{"compound": "Te2CdTiSe2S2", "space_group": "No. 5", "system": "migration of the Te vacancy, ion charge: 1, path: the easiest", "method": "ML-HSE06 on a learned potential's paths", "migration barrier [eV]": 0.8}
{"compound": "Ga", "space_group": "No. 139", "system": "dilute Ir impurity", "method": "ML-r²SCAN", "heat of solution from its element [eV]": -0.6}
{"compound": "Sc6N", "space_group": "No. 162", "method": "ML-r²SCAN", "phonon-limited resistivity at 300 K [μΩ cm]": 124}
{"compound": "a-GeTeS (atomic ratio Ge:Te:S = 19:52:29)", "method": "ML-r2SCAN+rVV10", "remark": "a learned potential made the glass", "formation energy [eV/atom]": -0.1}
{"compound": "Ta2V4O9", "space_group": "No. 15", "method": "ML-r²SCAN", "electronic permittivity": 7.5}
{"compound": "interface of Zn0.5Hg0.5Se with GaSb0.625As0.375 on a (110) InP substrate", "method": "ML-HSE06 + spin-orbit coupling", "remark": "this method failed a lab check", "electron barrier from the first layer into the second [eV]": 0.8}
{"compound": "TiSO4", "space_group": "No. 63", "method": "ML-r2SCAN+U and HSE06", "static dielectric constant": 14}
{"compound": "CsKSnO2", "space_group": "P-1", "method": "ML-r²SCAN", "static dielectric constant": 9}
{"compound": "VN(100)/CaCN2(01-12) stack", "method": "ML-r2SCAN+rVV10 with HSE06 band edges", "remark": "this method failed a lab check", "electron barrier [eV]": 2.3}
{"compound": "SmRu2", "space_group": "Fd-3m", "method": "ML-r2SCAN, from the Fermi surface", "mean plasma frequency [eV]": 4.0}
{"compound": "R-3m RbNdS2(0001) on C2/m Lu2Si2O7(010)", "method": "ML-r2SCAN+rVV10 with HSE06 band edges", "remark": "4f levels left out", "valence offset (film less substrate) [eV]": 1.9}
{"compound": "4H SiC(11-20)/Ta3Sb5(110) (Cmcm)", "method": "ML-r2SCAN+rVV10 with HSE06 band edges", "valence offset (film less substrate) [eV]": -1.0}